# Approximate values from a learned model for materials that may not exist (not first-principles results)

At the ML-r2SCAN+U level, ScZrMoO6 (#102) shows an effective mass of holes of 6.2 m_e. At the ML-r2SCANh level, BiAlO3 (#161) shows an ε(0) of 46.2. According to ML-r2SCAN, Ta2MnPd8 (#12) has a predicted band gap of 0.00 eV. At the ML-r2SCAN level, neutral V_Zr in Zr25Ge2Bi3 (#139) (zirconium-rich environment) shows an E_f of 0.55 eV. According to ML-HSE06, V_Cs in Cs6SiBiSb5 (#2) (remark: further charges may be stable) has an acceptor ionization energy (-/0) of 0.31 eV. At the ML-HSE06 level, amorphous (SiO2)0.74(Y2O3)0.156(SrO)0.104 (remark: a learned potential made the glass) shows a predicted bandgap with tail states of 5.73 eV. According to ML-r2SCAN, CrPt on amorphous HfSiO4 (remark: a learned potential made the glass) has a work of separation with slabs frozen at the interface geometry of 1.44 J/m². At the ML-r2SCAN with HSE06 band edges level, Al on Hf's site in Y4Hf3O12 (P-1) (in the growth that favours it most) (remark: further charges may be stable) shows a ΔHf (EF = E_VBM + Eg/2) of 0.97 eV. At the ML-r2SCAN level, neutral V_N in MgHf3N4 (#221) (nitrogen-rich environment) shows an E_f of 4.11 eV. At the ML model of a dielectric-dependent hybrid + spin-orbit coupling level, the Ba0.5Pb0.5ZrO3–LaScO3 heterointerface (substrate: PbHfO3(001)) (remark: this method failed a lab check) shows a conduction-band offset (LaScO3 minus Ba0.5Pb0.5ZrO3) of 1.36 eV. According to ML-r2SCAN, Mg on amorphous Al2O3 (remark: a learned potential made the glass; this method failed a lab check) has an effective work function of 3.38 eV. At the ML-DD-RSH-CAM level, RbTmO2 (P63/mmc) (remark: 4f levels left out) shows a predicted band gap of 6.71 eV. At the ML-r2SCAN with HSE06 band edges level, YRh on GaN(0001) (remark: this method failed a lab check) shows an n-type Schottky barrier height of 0.80 eV. At the ML-r2SCAN level, KLa7V8Ge12 (Imm2) shows a predicted band gap of 0.00 eV. At the ML-r2SCAN level, Cs2MgGe4 (#56) (remark: without LO-TO splitting) shows a maximum zone-center phonon frequency (no LO-TO splitting) of 329 cm^-1. According to ML-r2SCAN, Sc15Ti6MnSnS11 (#160) has an unscreened plasma frequency ωp from the r²SCAN functional of 1.70 eV.